Surrogate-model predictions for real and hypothetical materials (not simulated directly)

ML-DFT-r2SCAN run on tetragonal Mg3In16AgSn4 (I4/mmm) finished: shear modulus μ = 8.5 GPa